Properties predicted by machine learning.

With ML-r²SCAN, we obtain for tetragonal FeIn3Zn4Sr2 (P-4m2) an interband ε2 (1 eV) of 32.
Calculations on Ba2Cu3InGe4 (P-4m2) with ML-r²SCAN yield an interband ε2 (1 eV) of 17.
With ML-r2SCAN+rVV10, we obtain for Sr3Ca2Be2Cd3Bi5 (I4/mmm) an interband ε2 (1 eV) of 7.
With ML-r²SCAN, we obtain for orthorhombic GaPd7As2Te2 (Imm2) an interband ε2 (1 eV) of 43.
Calculations on orthorhombic VTa2Ti2B6 (Cmmm) with ML-r²SCAN yield an interband ε2 (1 eV) of 38.
Calculations on trigonal Pt5Bi5Se4 (P-3c1) with ML-r²SCAN yield an interband ε2 (1 eV) of 30.
With ML-r²SCAN, we obtain for Ra2Y3Ir4Rh3C3 (P-3m1) an interband ε2 (1 eV) of 26.
Calculations on tetragonal Ir2AuPtHo (P4/nmm) with ML-r²SCAN yield an interband ε2 (1 eV) of 45.
With ML-r²SCAN, we obtain for hexagonal CuPtNi2La4 (P6322) an interband ε2 (1 eV) of 36.
With ML-r²SCAN, we obtain for monoclinic AlInZn2Y2 (Cm) an interband ε2 (1 eV) of 31.
Calculations on orthorhombic La2Sr3Si9 (Immm) with ML-r²SCAN yield an interband ε2 (1 eV) of 31.
Calculations on orthorhombic Si2Ag2GeAu (Cmcm) with ML-r²SCAN yield an interband ε2 (1 eV) of 26.
With ML-r²SCAN, we obtain for orthorhombic Si6VIr5 (Cmmm) an interband ε2 (1 eV) of 20.
With ML-r²SCAN, we obtain for monoclinic Sn2Ga3Zr6N (C2/m) an interband ε2 (1 eV) of 30.
Calculations on cubic AuZnIn2 (Fm-3m) with ML-r²SCAN yield an interband ε2 (1 eV) of 44.
Calculations on orthorhombic La2O3Zn2 (Cmcm) with ML-r²SCAN yield an interband ε2 (1 eV) of 10.